These calculated values have been blurred a little, so none is exact.

Using approximate r²SCAN, we find that the metastable transition level above valence band (0/-1) for the Sc_{Ga}–Ga_{i} complex in wurtzite gallium nitride (No. 186) (remark: the host may rearrange around Sc_Ga–Ga_i(0); the host may rearrange around Sc_Ga–Ga_i(-1)) is 2.72 eV.
When the As_{N}–Li_{Ga} complex in wurtzite gallium nitride (remark: As_N–Li_Ga can rearrange into a lower defect) is treated with approximate HSE, the binding energy (positive if they attract) (between neutral defects) is about 1.66 eV.
For reference, the approximate HSE top of the highest hop in which the guest moves for diffusion of the Zr_{Al}-V_{Al} complex in zinc-blende aluminum arsenide (No. 216, q = -2) is about 0.22 eV.
The approximate r²SCAN result for the migration barrier (in all three dimensions) of vanadium migration by the vacancy mechanism in Au (Fm-3m, fcc, on Au's site, paired with a vacancy of Au) is 0.65 eV.
For the Al_{Si}–N_{O} complex in zircon-type ZrSiO4 (remark: Al_Si–N_O(+6) has rearranged away from the named sites; Al_Si–N_O(+6) may not be converged; N_O(+5) can rearrange into a lower defect; N_O(+5) may not be converged; the host may rearrange around N_O(+5)), the approximate HSE binding energy (positive if they attract) (Fermi level at the valence band's top) is 5.9 eV.
If you need the binding energy (positive if they attract) (between neutral defects) for the C_{Si}–P_{Si} complex in β-silicon nitride, approximate HSE gives about 2.0 eV.
Turning to an interstitial hydrogen atom at the interface of Al0.25Ga0.75As grown on (001)-oriented GaAs (at a coverage of 1.56 × 10¹⁴ atoms cm⁻²), the approximate r²SCAN segregation energy (from the interior of GaAs) amounts to -0.15 eV.
Within approximate HSE, the metastable transition level below conduction band (+3/+2) for the C_{O}–S_{O} complex in β-gallium oxide comes to about 2.35 eV.
